Neural-network predictions for materials that may not exist (not first-principles results).

With ML-DFT-r2SCAN, we obtain for Ni/W site exchange in W-Ni compound WNi (Pmma, orthorhombic) (charge: 0) a total energy change on exchanging the positions of two nearby atoms of 1.46 eV. With ML-DFT-r2SCAN, we obtain for Ca/W site exchange in calcium tungsten oxide (CaWO4) (P2/c, monoclinic) (charge: 0) a total energy change on exchanging the positions of two nearby atoms of 5.02 eV. Calculations on Dy/Se site exchange in titanium dysprosium selenide (Ti4DySe5) (C2/m, monoclinic) (charge: 0) with ML-DFT-r2SCAN yield a total energy change on exchanging the positions of two nearby atoms of 5.97 eV. Calculations on Rb and Cu on each other's sites in RbCuSiS3 (C2/m) (charge: 0) with ML-r²SCAN+rVV10 yield a total energy change on exchanging the positions of two nearby atoms of 2.31 eV. Calculations on Sc/Ta site exchange in Na7Sc6Ta2VO18 (Ia-3, cubic) (charge: 0) with ML-DFT-r2SCAN yield a total energy change on exchanging the positions of two nearby atoms of -0.15 eV. With ML-DFT-r2SCAN, we obtain for Rh/V site exchange in Hf-V-Rh compound Hf4VRh (C2/m, monoclinic) (charge: 0) a total energy change on exchanging the positions of two nearby atoms of 0.27 eV. Calculations on In/Nb site exchange in double perovskite Ba2InNbO6 (charge: 0) with ML-DFT-r2SCAN yield a total energy change on exchanging the positions of two nearby atoms of 0.95 eV. Calculations on Ga/Fe site exchange in gallium iron oxide (Ga3FeO7) (P21, monoclinic) (charge: 0) with ML-r²SCAN+U yield a total energy change on exchanging the positions of two nearby atoms of 0.04 eV. With ML-r²SCAN+rVV10, we obtain for Se and Cd on each other's sites in MgCd3Se3S (I4/mmm) (charge: 0) a total energy change on exchanging the positions of two nearby atoms of 3.44 eV. Calculations on Co/P site exchange in cobalt phosphide (CoP) (Pnma, orthorhombic) (charge: 0) with ML-DFT-r2SCAN yield a total energy change on exchanging the positions of two nearby atoms of 4.08 eV. With ML-DFT-r2SCAN, we obtain for Lu/La site exchange in lanthanum lutetium oxide (La3LuO6) (P21/c, monoclinic) (charge: 0) a total energy change on exchanging the positions of two nearby atoms of 0.69 eV. Calculations on Ni/Rh site exchange in nickel rhodium yttrium boride (Ni2Rh4Y2B) (I4/mmm, tetragonal) (charge: 0) with ML-DFT-r2SCAN yield a total energy change on exchanging the positions of two nearby atoms of 0.13 eV. Calculations on Bi and In on each other's sites in BiIn3O6 (P21/m) (charge: 0) with ML-r²SCAN+rVV10 yield a total energy change on exchanging the positions of two nearby atoms of 1.05 eV. Calculations on La/V site exchange in lanthanum vanadium oxide (LaVO4) (C2/m, monoclinic) (charge: 0) with ML-DFT-r2SCAN yield a total energy change on exchanging the positions of two nearby atoms of 4.69 eV. With ML-DFT-r2SCAN, we obtain for Ga and Ni on each other's sites in La3NiGaS7 (P63) (charge: 0) a total energy change on exchanging the positions of two nearby atoms of 1.26 eV. With ML-r²SCAN+rVV10, we obtain for Bi and Na on each other's sites in NaHgBi (Pnma) (charge: 0) a total energy change on exchanging the positions of two nearby atoms of 1.28 eV. With ML-DFT-r2SCAN, we obtain for Sr/Mg site exchange in strontium magnesium nitride (SrMg2N2) (P-3m1, trigonal) (charge: 0) a total energy change on exchanging the positions of two nearby atoms of 2.88 eV. With ML-r²SCAN+rVV10, we obtain for Al/P site exchange in MgAl2GeP4 (Pmn21, orthorhombic) (charge: 0) a total energy change on exchanging the positions of two nearby atoms of 3.75 eV. With ML-DFT-r2SCAN, we obtain for Co/C site exchange in CoSi26C27 (F-43m, cubic) (charge: 0) a total energy change on exchanging the positions of two nearby atoms of 4.17 eV. Calculations on Au/Pd site exchange in Au-Pd-Zn compound Au7PdZn8 (P-1, triclinic) (charge: 0) with ML-DFT-r2SCAN yield a total energy change on exchanging the positions of two nearby atoms of -0.06 eV. Calculations on As/Sr site exchange in strontium arsenide (Sr2As) (P4/n, tetragonal) (charge: 0) with ML-r²SCAN+rVV10 yield a total energy change on exchanging the positions of two nearby atoms of 4.60 eV. With ML-DFT-r2SCAN, we obtain for Ru/Zr site exchange in Zr-Ru-Pt compound Zr6Ru5Pt (Immm, orthorhombic) (charge: 0) a total energy change on exchanging the positions of two nearby atoms of 2.42 eV. With ML-r²SCAN+rVV10, we obtain for Sn/Sr site exchange in strontium tin bromide (SrSnBr4) (C2/m, monoclinic) (charge: 0) a total energy change on exchanging the positions of two nearby atoms of 0.04 eV. With ML-DFT-r2SCAN, we obtain for Ga/Co site exchange in cobalt indium gallium oxide (CoInGaO4) (Cmcm, orthorhombic) (charge: 0) a total energy change on exchanging the positions of two nearby atoms of 0.90 eV.